Estimates from a network trained on simulations (not first-principles results):

Calculations on YCrO3 in R3c with ML-r²SCAN+U+rVV10 yield a formation energy of -3.19 eV/atom.

With ML-r2SCAN, we obtain for amorphous Hf51Si30Ta19 oxynitride with 14% N (remark: a learned potential made the glass) a static dielectric constant of 14.3.

With ML-r2SCAN, we obtain for amorphous Si55Ta45 oxynitride with 40% N (remark: a learned potential made the glass) a formation energy of -2.07 eV/atom.

With ML-r²SCAN with hybrid band edges, we obtain for the Ba2Tm2O5–4H-SiC interface (remark: a learned potential made the glass; this method failed a lab check; 4f levels left out) an electron barrier of -0.18 eV.

Calculations on a dilute Cu solute in Hf in P63/mmc with ML-r2SCAN yield a heat of solution from its element of 0.66 eV.

With ML-r²SCAN+D3, we obtain for amorphous Ge40Sb9S51 (remark: a learned potential made the glass) an estimated gap without tail states of 1.65 eV.

Calculations on amorphous 50.9In2O3·21.6Ga2O3·17.2ZnO·10.3SnO2 with ML-r²SCAN+rVV10 (remark: a learned potential made the glass) yield a Young's modulus of 110 GPa.

With ML-r²SCAN+rVV10 with HSE06 band edges, we obtain for P63/mmc MnAs(10-11) on Fm-3m Xe(111) (remark: this method failed a lab check) an electron barrier of 2.07 eV.